Estimates from a network trained on simulations:

Task: estimate the ML-r2SCAN meta-GGA result for HfGe in Pmmn.
Answer: ε_2 at 0.5 eV excluding the intraband (Drude) term 58

Q: What does ML-r2SCAN meta-GGA give for Ca16In8Cu8Si7Pt in P4/mmm?
A: The ε_2 at 0.5 eV excluding the intraband (Drude) term is 36.1.

Q: What does ML-r2SCAN meta-GGA give for NiRu2IrAl4 in R-3m?
A: The ε_2 at 0.5 eV excluding the intraband (Drude) term is 24.9.

Q: What does ML-r2SCAN meta-GGA give for BaInAu2Ag2 in P-3m1?
A: The ε_2 at 0.5 eV excluding the intraband (Drude) term is 43.3.

Task: estimate the ML-r2SCAN meta-GGA result for Mg15Zr4MnCu2Pt in R-3m.
Answer: ε_2 at 0.5 eV excluding the intraband (Drude) term 91

Q: What does ML-r2SCAN meta-GGA give for SrGaIrO6 in P312?
A: The ε_2 at 0.5 eV excluding the intraband (Drude) term is 3.96.

Q: What does ML-r2SCAN meta-GGA give for Y3Rh2Ge in Cmcm?
A: The ε_2 at 0.5 eV excluding the intraband (Drude) term is 52.

Q: What does ML-r2SCAN meta-GGA give for Pd5Au5Ga2 in C2/m?
A: The ε_2 at 0.5 eV excluding the intraband (Drude) term is 82.

Task: estimate the ML-r2SCAN meta-GGA result for Ca2Zn4GaAl3 in P-4m2.
Answer: ε_2 at 0.5 eV excluding the intraband (Drude) term 38.9

Q: What does ML-r2SCAN meta-GGA give for CeGa2Si2Ru in R-3c?
A: The ε_2 at 0.5 eV excluding the intraband (Drude) term is 41.8.

Q: What does ML-r2SCAN+rVV10 give for NiTlZrTeSe2 in Cmcm?
A: The ε_2 at 0.5 eV excluding the intraband (Drude) term is 7.2.

Task: estimate the ML-r2SCAN meta-GGA result for SmFeAl in P-62m.
Answer: ε_2 at 0.5 eV excluding the intraband (Drude) term 60